Neural-network predictions for known or invented materials.

When the (010) facet of TbRe4Al2 in Cmmm, #65 is calculated with ML-r2SCAN, the surface energy is 1.83 J/m². We ran ML-r2SCAN on the (10-4) facet of CdZnSb2O7 in P21/c, #14 and found that its surface energy is 1.25 J/m². When the (100) facet of Be4Bi3 in I-43d, #220 is calculated with ML-PBEsol, the surface energy is 0.35 J/m². When the (010) facet of CoNi4Ge in P21/m, #11 is calculated with ML-r2SCAN, the surface energy is 1.88 J/m². We ran ML-r2SCAN on the (100) facet of Si2Pt2Sb in I41/amd, #141 and found that its surface energy is 0.75 J/m². We ran ML-r2SCAN on the (100) surface of Zr4CoAu in P4/mmm and found that its surface energy is 1.93 J/m². When the (41-50) facet of CoSO3 in R3c, #161 is calculated with ML-r2SCAN+U, the surface energy is 0.48 J/m². When the (100) facet of HgCrIrO6 in C2, #5 is calculated with ML-r2SCAN, the surface energy is 0.63 J/m². We ran ML-r2SCAN on the (10-11) surface of K2Cu2Ge2O7 in P-31m and found that its surface energy is 0.57 J/m². We ran ML-r2SCAN+rVV10 on the (011) surface of SrTm2Se4 in Pnma and found that its surface energy is 0.82 J/m². We ran ML-r2SCAN+rVV10 on the (10-10) facet of Rb2PSe2I in P-3m1, #164 and found that its surface energy is 0.22 J/m². When the (111) facet of TiN in Fm-3m, #225 is calculated with ML-r2SCAN, the surface energy is 3.26 J/m². We ran ML-r2SCAN+rVV10 on the (100) surface of Mg2CdZn2Te5 in I-4m2 and found that its surface energy is 0.44 J/m². When the (10-17) facet of Sc4In2TeSe in R-3m, #166 is calculated with ML-r2SCAN, the surface energy is 0.73 J/m². When the (100) facet of LaTaO4 in P21/c, #14 is calculated with ML-r2SCAN, the surface energy is 0.87 J/m². We ran ML-r2SCAN on the (011) facet of CoBr2 in Pnma, #62 and found that its surface energy is 0.17 J/m². We ran ML-r2SCAN on the (01-16) facet of CsHg2InSe4 in P3121, #152 and found that its surface energy is 0.24 J/m². When the (120) facet of Ta2Rh5Pt in Pbam, #55 is calculated with ML-r2SCAN, the surface energy is 2.74 J/m². We ran ML-r2SCAN+rVV10 on the (103) surface of CdGeAs2 in I-42d and found that its surface energy is 0.79 J/m². When the (212) surface of Mg2IrBi in P4/mmm is calculated with ML-r2SCAN, the surface energy is 0.60 J/m². We ran ML-r2SCAN on the (113) facet of CdAu in P4/mmm, #123 and found that its surface energy is 0.77 J/m². We ran ML-r2SCAN+rVV10 on the (31-1) facet of FeU2Se5 in C2/c, #15 and found that its surface energy is 0.72 J/m². We ran ML-r2SCAN on the (112) facet of SrP6N12H4 in Fmm2, #42 and found that its surface energy is 1.47 J/m². We ran ML-r2SCAN on the (111) surface of ScNi4Al in Cmmm and found that its surface energy is 2.15 J/m².